Properties predicted by machine learning for real and hypothetical materials (not simulated directly)

Formula & Symmetry & Case & Method & Remark & Result \\
\hline
titanium diboride & Pmmn & - & ML-r2SCAN & - & electrical resistivity at 300 K 8.8 μΩ cm \\
Cs2TiO3 & Cmcm & (100) surface & ML-r2SCAN+rVV10 & - & ionization potential (IP) 3.37 eV \\
La$_{2}$Nb$_{5}$Ge$_{2}$ & P4/mmm & neutral niobium vacancy ($\mathrm{V_{Nb}}$), Nb-rich & ML-r2SCAN & - & defect formation energy 1.46 eV \\
Cs2SrF4 & Pbam & - & ML-r2SCAN & - & effective mass (holes) 8.5 m_e \\
LaGaIn$_{2}$S$_{6}$ & C2/c & - & ML-r2SCAN+rVV10 & - & effective mass (holes) 1.40 m_e \\
(001)-oriented Cd$_{2}$SiTe$_{4}$ surface & P2$_{1}$/c & - & ML-r2SCAN+rVV10 & - & E$_{surf}$ 0.28 J m⁻² \\
VSe2I2 & P-1 & (101) surface & ML-r2SCAN+D4 & - & E$_{surf}$ 0.17 J m⁻² \\
K$_{3}$Al$_{2}$P$_{3}$ & P2$_{1}$/m & native aluminum interstitial ($\mathrm{Al_{i}}$) & ML-HSE06 & further charges may be stable & trap level E$_{t}$ − E$_{v}$ (−1/0) 1.95 eV \\